Machine-learning estimates for known or invented materials (not simulated directly)

tetragonal Al4Zn5Ga2Co3Rh6 [P4/mmm], (110) surface plane | an ML model of the study of adsorption in HSE06+D4 (starting from r2SCAN's structures) | Cl adsorption energy (HSE06+D4) -1.59 eV
monoclinic Li5IrSe8 [P2/m], (10-1) surface plane | ML-RPBE | energy of nitrogen adsorption with the revised Perdew–Burke–Ernzerhof (RPBE) functional 1.73 eV
AuGaGe [Fdd2], (001) surface | ML-RPBE | energy of hydrogen adsorption with the revised Perdew–Burke–Ernzerhof (RPBE) functional 0.23 eV
HfVAuC [P4/mmm], (001) surface | ML-RPBE | energy of hydrogen adsorption with the revised Perdew–Burke–Ernzerhof (RPBE) functional -0.09 eV
cubic TiNb2Co [F-43m], (110) surface plane | ML-RPBE | energy of hydrogen adsorption with the revised Perdew–Burke–Ernzerhof (RPBE) functional -0.84 eV
monoclinic La3AsSe3 [P2_1/m], (20-1) surface plane | an ML model of the study of adsorption in HSE06 (starting from r2SCAN+rVV10's structures) | adsorption energy E_ads of COOH calculated with the HSE06 hybrid functional -0.22 eV
tetragonal CdP4Se7 [P4/nmm], (001) surface plane | ML-RPBE | RPBE adsorption energy of CH3 1.33 eV
orthorhombic SmThGe2 [Cmcm], (010) surface plane | ML-r²SCAN | hydrogen adsorption energy calculated with the r²SCAN functional -0.39 eV